Estimates from a network trained on simulations for possibly hypothetical materials (not calculations):

We ran ML-r2SCAN with HSE06 band edges on the F_O defect in BaCO3 (Pnma, no. 62) (remark: further charges may be stable) and found that its charge-state transition level (0/−) referenced to the VBM is 3.69 eV.
We ran ML-DFT-HSE06 on Cl on O's site in K3OCl (Pm-3m) (remark: further charges may be stable) and found that its charge-state transition level (+/0) referenced to the VBM is 2.42 eV.
When Cs7Na2Li3BiSb3Cl24 (C2, no. 5) is calculated with ML-r2SCAN+rVV10, the electron effective mass m* is 1.46 m₀.
When the (110) surface of Sc2Pd8Te (P4/mmm) is calculated with ML-RPBE, the DFT-RPBE COOH adsorption energy is -0.94 eV.